Formula; Space group; System; Functional; Adsorption energy of S by RPBE [eV]
La4Ag3Ga; Amm2; (100) surface; ML-RPBE; -3.17